Machine-learning estimates, not calculations

crystal & space group & system & functional & result \\
\hline
monoclinic HfO2 & - & Ba on Hf's site next to interstitial Na & ML-estimated HSE06 & pair binding energy at total charge +1 0.37 eV \\
β-Ga2O3 & C2/m & N on O's site next to Y on Ga's site & ML-estimated HSE06 & binding energy (Fermi level at mid-gap) -0.44 eV \\
monoclinic ZrO2 & P21/c & C_Zr-V_O complex & surrogate HSE06 & charge-conserving binding energy for C_Zr(-4) + v_O(0) → C_Zr–v_O(-4) 1.65 eV \\
wurtzite AlN & P63mc & nearest-neighbour configuration of substitutional Ba on the Al site and a single As atom replacing N & estimated HSE06 & equilibrium binding energy at the conduction band's bottom 0.01 eV \\